Approximate values from a learned model

Task: estimate the ML-HSE06 + spin-orbit coupling result for In0.375Ga0.625As0.3125P0.6875/Al0.625Ga0.375As on GaAs(001) (remark: this method failed a lab check).
Answer: barrier height for holes going from In₀.₃₇₅Ga₀.₆₂₅As₀.₃₁₂₅P₀.₆₈₇₅ to Al₀.₆₂₅Ga₀.₃₇₅As 0.08 eV

Q: What does ML-HSE06 + spin-orbit coupling give for the InSb/In₀.₆₂₅Al₀.₃₇₅As₀.₇₅Sb₀.₂₅ interface on a (001) InAs substrate (remark: this method failed a lab check)?
A: The barrier height for holes going from InSb to In₀.₆₂₅Al₀.₃₇₅As₀.₇₅Sb₀.₂₅ is 0.85 eV.

Q: What does ML-HSE06 + spin-orbit coupling give for the Hg₀.₂₅Mg₀.₇₅Se₀.₆₈₇₅Te₀.₃₁₂₅/InPSb (Sb content 31.25%) interface on a (001) InAs substrate (remark: this method failed a lab check)?
A: The barrier height for holes going from Hg₀.₂₅Mg₀.₇₅Se₀.₆₈₇₅Te₀.₃₁₂₅ to InP₀.₆₈₇₅Sb₀.₃₁₂₅ is -0.84 eV.

Task: estimate the ML-HSE06 + spin-orbit coupling result for In0.0625Al0.5Ga0.4375Sb/In0.875Al0.125P on InAs(001) (remark: this method failed a lab check).
Answer: barrier height for holes going from In₀.₀₆₂₅Al₀.₅Ga₀.₄₃₇₅Sb to In₀.₈₇₅Al₀.₁₂₅P 0.73 eV

Q: What does ML-HSE06 + spin-orbit coupling give for Si/Si0.875Ge0.125 on Si0.25Ge0.75(110) (remark: this method failed a lab check)?
A: The barrier height for holes going from Si to Si₀.₈₇₅Ge₀.₁₂₅ is -0.07 eV.

Task: estimate the ML-HSE06 + spin-orbit coupling result for GaAs0.875Sb0.125/AlAs on Al0.1875Ga0.8125As(001) (remark: this method failed a lab check).
Answer: barrier height for holes going from GaAs₀.₈₇₅Sb₀.₁₂₅ to AlAs 0.82 eV

Q: What does ML-HSE06 + spin-orbit coupling give for the Hg₀.₁₈₇₅Zn₀.₈₁₂₅S₀.₁₂₅Te₀.₈₇₅/MgTeSe (Se content 6.25%) interface on a (001) GaAs substrate (remark: this method failed a lab check)?
A: The barrier height for holes going from Hg₀.₁₈₇₅Zn₀.₈₁₂₅S₀.₁₂₅Te₀.₈₇₅ to MgTe₀.₉₃₇₅Se₀.₀₆₂₅ is 0.69 eV.

Task: estimate the ML-HSE06 + spin-orbit coupling result for MgS0.4375Te0.5625/AlSb on In0.875Al0.125As(001) (remark: this method failed a lab check).
Answer: barrier height for holes going from MgS₀.₄₃₇₅Te₀.₅₆₂₅ to AlSb -1.45 eV